| formula | space group | system | functional | remark | result |
|---|---|---|---|---|---|
| Sb1 Sc1 Se3 | R3m | Te incorporated on the Sb sublattice (Te<sub>Sb</sub>), under the most favorable growth conditions for the defect | ML-r2SCAN+rVV10 with HSE06 band edges | further charges may be stable | E<sub>form</sub> (E<sub>F</sub> at midgap) 0.36 eV |
| hexagonal Ti<sub>3</sub>Se<sub>4</sub>(10-10) deposited on HfO<sub>2</sub>(001) [Pbca], fit 3 | - | - | ML-r2SCAN+rVV10 | this method failed a lab check | interface separation energy 1.45 J/m2 |
| As1 Ba2 Mn1 Sn1 | Cmc2<sub>1</sub> | at T = 300 K | ML-r2SCAN+rVV10 | - | lattice thermal conductivity κ<sub>pure</sub> of isotopically pure material 1.61 W/(m·K) |
| Cu2 Mg1 S2 Se2 Si1 | Fmm2 | Al incorporated on the Mg sublattice (Al<sub>Mg</sub>) | ML-DD-RSH-CAM | further charges may be stable | donor level (+/0) above E<sub>v</sub> 2.48 eV |
| amorphous Ti64Pd36 oxide | - | - | ML-r2SCAN with HSE06's shift | a learned potential made the glass; this method failed a lab check | estimated E<sub>Tauc</sub> 3.54 eV |
| C1 Hf1 | Fm-3m | (100) face | ML-RPBE | - | RPBE adsorption energy of C 2.55 eV |
| TaB2 on β-Ga2O3(100) | - | - | ML-DFT (r2SCAN) | - | specific interface energy γ<sub>i</sub> 1.11 J/m2 |
| Ca1 Cu1 Zn1 | P-62m | - | ML-r2SCAN+rVV10 | - | bulk modulus B 59 GPa |
| a-(HfO<sub>2</sub>)<sub>0.667</sub>(La<sub>2</sub>O<sub>3</sub>)<sub>0.193</sub>(Ta<sub>2</sub>O<sub>5</sub>)<sub>0.14</sub> | - | - | ML-DFT (r2SCAN) | a learned potential made the glass | ε<sub>s</sub> 20.9 |
| Sb2 Se1 | P31m | - | ML-r2SCAN+rVV10 | - | plasma frequency 2.70 eV |
| CaLa2GeO6 | P21/c | - | ML-hybrid DFT (HSE06) | - | low-frequency dielectric constant 24.0 |
| Zr<sub>5</sub>Ge<sub>3</sub> on top of O-terminated diamond(001) | - | - | ML-DFT (r2SCAN) | - | specific interface energy γ<sub>i</sub> -4.78 J/m2 |
| B1 Ir2 Ni1 Y1 | P4/mmm | - | ML-DFT (r2SCAN) | - | plasma frequency 2.02 eV |
| a-Sb<sub>46</sub>Se<sub>23</sub>S<sub>31</sub> | - | - | ML-hybrid DFT (HSE06) | a learned potential made the glass | estimated electronic gap not counting tail states 1.91 eV |
| B4 Hf3 In2 | P-3m1 | (10-11) face | ML-DFT (r2SCAN) | - | vacuum work function 3.97 eV |
| YNi5Al3 | R-3 | - | ML-r2SCAN, quasi-harmonic to first order | - | r2SCAN-calculated average linear thermal expansivity at room temperature 11.1 10⁻⁶/K |
| a-Ge<sub>36</sub>Si<sub>28</sub>As<sub>13</sub>Se<sub>18</sub>S<sub>5</sub> | - | - | ML-hybrid DFT (HSE06) | a learned potential made the glass | estimated electronic gap not counting tail states 1.73 eV |
| Ti3Ga on AlSb(001) | - | - | ML-DFT (r2SCAN) | - | specific interface energy γ<sub>i</sub> 0.68 J/m2 |
| Ge1 O3 Si1 | P-1 | - | ML-r2SCAN+U, with HSE06's ε∞ | - | low-frequency dielectric constant 7.7 |
| Ta3Si | P-1 | (103) surface | ML-r2SCAN+rVV10 | - | vacuum work function 4.10 eV |
| Bi1 Ge2 Hf6 Se8 Te2 | P312 | (0001) face | ML-DFT (r2SCAN) | - | surface energy 0.03 J/m2 |
| a-(PbO)<sub>0.652</sub>(WO<sub>3</sub>)<sub>0.243</sub>(Bi<sub>2</sub>O<sub>3</sub>)<sub>0.105</sub> | - | - | ML-r2SCAN+rVV10 | a learned potential made the glass | Young's modulus E 31.0 GPa |
| NiPd2GaS2 | P63/mmc | - | ML-DFT (r2SCAN) | - | electrical resistivity at 300 K 42.0 micro-ohm cm |
| Au1 F30 Li1 Si4 Zn4 | P-1 | - | ML-hybrid DFT (HSE06) | - | estimated electronic band gap 3.08 eV |
| B11 K2 Na5 Y5 | P-6m2 | - | ML-DFT (r2SCAN) | - | shear modulus of elasticity 19.9 GPa |
| Ir9O | Cmcm | (010) surface | ML-DFT (r2SCAN) | - | vacuum work function 5.84 eV |
| a-Hf<sub>30</sub>In<sub>28</sub>Te<sub>42</sub> | - | - | ML-DFT (r2SCAN) | a learned potential made the glass | ε<sub>s</sub> 23.8 |
| Ni1 O3 Sb1 | P2<sub>1</sub>/c | Sb and Ni on each other's sites, charge: 0 | ML-r2SCAN+U | - | formation energy of a close antisite pair 2.05 eV |
| O9 Te2 V2 | P2<sub>1</sub>/c | O-site vacancy (v<sub>O</sub>) | ML-r2SCAN with HSE06 band edges | further charges may be stable | donor level (+/0) above E<sub>v</sub> 2.72 eV |
| a-(Nb<sub>2</sub>O<sub>5</sub>)<sub>0.74</sub>(Y<sub>2</sub>O<sub>3</sub>)<sub>0.18</sub>(Ta<sub>2</sub>O<sub>5</sub>)<sub>0.08</sub> | - | - | ML-r2SCAN+rVV10 | a learned potential made the glass | volumetric mass density 4.80 g/cm³ |
| Na3FeRh2O6 | P-1 | - | ML-DFT (r2SCAN) | - | effective hole mass 8.4 mₑ |
| Ta3V2Mo | Cmmm | (010) surface | ML-DFT (r2SCAN) | - | surface energy 2.55 J/m2 |